Machine-learning estimates, not calculations

Pm-3m TiRe(100) on I4/mcm Hf2Si(001)
functional: estimated r2SCAN+rVV10
work of separation (WoS): 5.32 J/m^2

Pbcn Mo2C(101) on P63/mmc K3Bi(0001)
functional: estimated r2SCAN+rVV10
remark: this method failed a lab check: work of separation
work of separation (WoS): 1.11 J/m^2

body-centered tetragonal indium(001) on a tetragonal Nb3Si(100) substrate
functional: estimated r2SCAN+rVV10
work of separation (WoS): 2.39 J/m^2

tetragonal VNi3(001) on a hexagonal Pt2Ge(10-10) substrate
functional: estimated r2SCAN+rVV10
work of separation (WoS): 4.66 J/m^2

Fm-3m DyH2(111) on Fm-3m Co(100)
functional: estimated r2SCAN+rVV10
work of separation (WoS): 2.49 J/m^2

hexagonal Zr3Al3C5(0001) on a cubic cadmium fluoride (111) substrate
functional: estimated r2SCAN+rVV10
remark: this method failed a lab check: work of separation
work of separation (WoS): 2.79 J/m^2

Chevrel-phase Mo3Te4(01-12) on a cubic rubidium hexachloroplumbate (110) substrate
functional: estimated r2SCAN+rVV10
remark: this method failed a lab check: work of separation
work of separation (WoS): 0.67 J/m^2

hexagonal Ta2AlC(0001) on a cubic potassium oxide (111) substrate
functional: estimated r2SCAN+rVV10
remark: this method failed a lab check: work of separation
work of separation (WoS): 0.72 J/m^2